# Neural-network predictions for materials that may not exist

Within ML-r2SCAN+rVV10 with HSE06 band edges, the interface between Pt3Sn(111) and LaGaO3(010) is found to have a φ_Bn of 3.26 eV.